Approximate values from a learned model for known or invented materials:

## Mn2Zn5Cd3Ga9As9S10 in C2/c
ML-hybrid DFT (HSE06) results
predicted band gap: 1.50 eV

## Be$_{4}$Al$_{3}$MnSiBO$_{14}$ in P1
ML-hybrid DFT (HSE06) results
predicted band gap: 2.88 eV

## Hg$_{9}$Ag$_{2}$Cd$_{4}$O$_{14}$ in C2/m
ML-hybrid DFT (HSE06) results
predicted band gap: 1.41 eV

## CoNH in P63mc
ML-hybrid DFT (HSE06) results
predicted band gap: 1.52 eV

## Ba$_{2}$CdZnS$_{2}$Te$_{2}$ in P3m1
ML-hybrid DFT (HSE06) results
predicted band gap: 1.93 eV

## NaY(PO$_{4}$)F in C2/m
ML-hybrid DFT (HSE06) results
predicted band gap: 7.55 eV

## Cs$_{2}$ReBr$_{5}$F in I4mm
ML-hybrid DFT (HSE06) results
predicted band gap: 2.87 eV

## Sr$_{9}$Mg$_{3}$Ti$_{2}$O$_{16}$ in Fdd2
ML-hybrid DFT (HSE06) results
predicted band gap: 4.53 eV

## ZnCaF$_{5}$ in P4/mmm
ML-hybrid DFT (HSE06) results
predicted band gap: 0.05 eV

## Ca$_{7}$Hf$_{8}$S$_{23}$ in Pc
ML-hybrid DFT (HSE06) results
predicted band gap: 2.10 eV

## Gd$_{8}$Ga$_{3}$AlAs$_{12}$ in I-4
ML-HSEsol results
predicted band gap: 0.63 eV

## PdCu2PtS4 in P3121
ML-hybrid DFT (HSE06) results
predicted band gap: 0.53 eV

## Ni$_{2}$Zn$_{13}$ in P-1
ML-hybrid DFT (HSE06) results
predicted band gap: 0.00 eV

## CsSr$_{2}$BiO$_{5}$ in P-1
ML-hybrid DFT (HSE06) results
predicted band gap: 2.92 eV

## BaBi$_{2}$Te$_{2}$Se$_{2}$ in P1
ML-HSE06 with spin-orbit coupling results
predicted band gap: 0.72 eV

## Mg$_{2}$As$_{2}$O$_{7}$ in Fd-3m
ML-GW (G0W0 from r2SCAN) results
predicted band gap: 3.56 eV

## Cs2KMg2H7 in R3
ML-DD-RSH-CAM with spin-orbit coupling results
predicted band gap: 5.58 eV

## CsLa$_{7}$Tb$_{7}$CuS$_{23}$ in P3
ML-hybrid DFT (HSE06) results
remark: 4f levels left out
predicted band gap: 1.11 eV

## La2Y2Te3S3 in Pnma
ML-HSE06+D3 results
predicted band gap: 1.00 eV

## Cr1 F1 La1 O4 in C2/m
ML-hybrid DFT (HSE06) results
predicted band gap: 3.98 eV

## NiRhSb$_{2}$ in Immm
ML-hybrid DFT (HSE06) results
predicted band gap: 0.00 eV

## ZnMn$_{3}$O$_{10}$ in P1
ML-hybrid DFT (HSE06) results
predicted band gap: 3.06 eV

## Ba$_{2}$YCu$_{5}$S$_{6}$ in C2/m
ML-G0W0 with spin-orbit coupling results
predicted band gap: 1.77 eV

## C$_{6}$H$_{2}$PO$_{2}$F$_{5}$ in P2$_{1}$
ML-hybrid DFT (HSE06) results
predicted band gap: 5.01 eV

## K$_{2}$RbCaF$_{5}$ in I4/mmm
ML-DD-r2SCANH results
predicted band gap: 11.17 eV

## ZrSn4O10 in P42/mnm
ML-hybrid DFT (HSE06) results
predicted band gap: 3.52 eV

## Al1 Fe1 O18 P6 in C2/c
ML-hybrid DFT (HSE06) results
predicted band gap: 3.99 eV

## C$_{16}$H$_{6}$I$_{2}$S$_{4}$ in P2$_{1}$/c
ML-hybrid DFT (HSE06) results
predicted band gap: 2.58 eV

## Sc$_{4}$Ti$_{3}$O$_{12}$ in R-3
ML-HSEsol results
predicted band gap: 4.62 eV

## Li$_{4}$Sc$_{8}$TaSb$_{3}$O$_{24}$ in P1
ML-hybrid DFT (HSE06) results
predicted band gap: 5.43 eV

## Al$_{2}$UO$_{6}$ in P4$_{2}$/mnm
ML-GW (G0W0 from r2SCAN) results
predicted band gap: 3.88 eV

## Hf$_{4}$Ti$_{2}$Pb$_{2}$O in Pmc2$_{1}$
ML-hybrid DFT (HSE06) results
predicted band gap: 0.00 eV